# Neural-network predictions for possibly hypothetical materials (not calculations)

At the ML-r2SCAN shifted to the HSE06 gap level, Ni2VO3(AsO4) (Cm) shows a η_max of an ideal 0.5 μm thick solar cell (direct transitions only) of 0 %.
At the ML-r2SCAN+rVV10 shifted to the HSE06 gap level, C12H18BBrN3Nb (P-1) shows a η_max of an ideal 0.5 μm thick solar cell (direct transitions only) of 2 %.